ML-r²SCAN shifted to the HSE06 gap predicts that orthorhombic Mo3BiHgIO15 (space group Cmm2) has an α at 589 nm (direct transitions only) of 0.0 per μm.
ML-r²SCAN+rVV10 shifted to the HSE06 gap predicts that ScAl7N8 (space group Cm) has an α at 589 nm (direct transitions only) of 0.0 per μm.
ML-r²SCAN+U shifted to the HSE06 gap predicts that monoclinic Cu2V2Sr4CsSbO15 (space group P2/c) has an α at 589 nm (direct transitions only) of 0.0 per μm.
ML-r²SCAN shifted to the HSE06 gap predicts that monoclinic Ba3Ge4Nb4O21 (space group C2/c) has an α at 589 nm (direct transitions only) of 0.0 per μm.
ML-r²SCAN shifted to the HSE06 gap predicts that trigonal CrCaTeO6 (space group P312) has an α at 589 nm (direct transitions only) of 0.0 per μm.
ML-r²SCAN shifted to the HSE06 gap + SOC gives orthorhombic barium bismuth indium sulfide (Ba2BiInS5) (space group Cmc2_1) an α at 589 nm (direct transitions only) of 0.0 per μm.
ML-r²SCAN shifted to the HSE06 gap gives monoclinic Bi2Ca2O2Se3 (space group C2/m) an α at 589 nm (direct transitions only) of 3.5 per μm.
ML-r²SCAN shifted to the HSE06 gap predicts that hexagonal Ba3Se2O9 (space group P6_3/mmc) has an α at 589 nm (direct transitions only) of 0.0 per μm.